barium thorium molybdenum oxide Ba2ThMoO6 (I4/m)
functional: ML-r2SCAN+U and HSE06
high-frequency dielectric constant: 4.68

cadmium phosphide Cd5P3 (P63/mcm), (0001) surface plane
functional: ML-r2SCAN+rVV10
surface energy σ: 0.52 J m⁻²

junction between GaAsSb (Sb content 43.75%) and Si0.0625Ge0.875Sn0.0625, strained to ZnS0.375Te0.625 (110)
functional: ML-HSE06 + SOC
remark: this method failed a lab check
valence band offset ΔE_v (positive if lower in Si0.0625Ge0.875Sn0.0625): -0.29 eV

potassium cadmium gallium sulfide K2CdGaS3 (C2/m)
functional: ML-r2SCANh
estimated E_g: 3.20 eV

strontium molybdenum oxide SrMoO4 (I41/a), H interstitial
functional: ML-DD-RSH-CAM
remark: further charges may be stable
(0/-1) acceptor level above the valence band: 6.06 eV

titanium vanadium oxide TiV2O7 (P21/c), at 300 K
functional: ML-DFT (r2SCAN)
isotope-pure lattice thermal conductivity (LTC): 1.79 W/(m K)

yttrium platinum germanide YPtGe (Imm2), (121) surface plane
functional: ML-DFT (r2SCAN)
surface energy σ: 1.31 J m⁻²

thallium lithium hafnium telluride TlLiHfTe3 (Cmcm)
functional: ML-r2SCAN+rVV10
estimated E_g: 0.39 eV

junction between InGaAs (In content 81.25%) and ZnCdSe (Zn content 50%), strained to InP (001)
functional: ML-HSE06 + SOC
remark: this method failed a lab check
valence band offset ΔE_v (positive if lower in Zn0.5Cd0.5Se): 0.91 eV

amorphous Y0.41Si0.36La0.23O1.68
functional: ML-hybrid DFT (HSE06)
remark: a learned potential made the glass
estimated band gap (tail states included): 5.54 eV

gadolinium ruthenium oxide Gd2Ru2O7 (Fd-3m), O vacancy migration, ion charge: -2, path: the easiest
functional: ML-HSE06 on a learned potential's paths
diffusion barrier: 0.72 eV

titanium tin sulfide TiSn2S4 (Pnma), (001) surface plane
functional: ML-r2SCAN+rVV10
ionization energy: 5.33 eV